* MoSi₂N₄ monolayer contacted by Nb(110): ML-r²SCAN+rVV10 with HSE06 band edges (remark: this method failed a lab check) ΦBn 0.06 eV
* MoTe₂ monolayer contacted by Bi(01-12): ML-r²SCAN+rVV10 with HSE06 band edges (remark: this method failed a lab check) ΦBn 0.51 eV
* ZrNCl monolayer contacted by Ti(0001): ML-r²SCAN+rVV10 with HSE06 band edges (remark: this method failed a lab check) ΦBn -0.23 eV
* GaS monolayer contacted by ZrSiSe: ML-r²SCAN+rVV10 with HSE06 band edges (remark: this method failed a lab check) ΦBn 1.35 eV